# Machine-learning estimates for known or invented materials

When CoPtLa (space group Cmcm) is calculated with ML-r²SCAN, the energy of formation is -0.7 eV/atom.
We ran ML-r²SCAN on K3HoAs2O8 (space group P2_1/m) and found that its energy of formation is -2.2 eV/atom.
We ran ML-r²SCAN on Sn4Na9 (space group P6_3/mmc) and found that its energy of formation is -0.2 eV/atom.
We ran ML-r²SCAN on Be4ZnS5 (space group P2_1) and found that its energy of formation is -1.2 eV/atom.